Learned estimates of DFT results for materials that may not exist.

| crystal | space group | theory | longitudinal sound speed [km/s] |
|---|---|---|---|
| Ba₂HgSe₃ | Pnma | ML-r2SCAN+rVV10 | 3.28 |
| Y₃Sc₃CoRh₂ | I4 | ML-r²SCAN | 4.21 |
| CuMg(SeO₄)₂ | P2₁/c | ML-r²SCAN | 5.20 |
| Mg2HfO5 | I4mm | ML-r2SCAN+U | 6.17 |
| BeAlTiN₃ | P2₁ | ML-r²SCAN | 9.64 |
| C2Ru3Rh3 | Cm | ML-r²SCAN | 6.82 |
| Hf₅As₄ | P6₃/mcm | ML-r²SCAN | 4.39 |
| TiZr₂Ni₃PdGe₄ | Pm | ML-r²SCAN | 5.74 |
| Ba2TiAl4SnO12 | C2/c | ML-r²SCAN | 6.54 |
| Sr₂WO₅ | P2₁/c | ML-r²SCAN | 5.05 |
| Co₆NiOs | P-6m2 | ML-r²SCAN | 5.63 |
| Y₉Nb₃Pt₆C₁₃Se₅ | P2/m | ML-r²SCAN | 5.07 |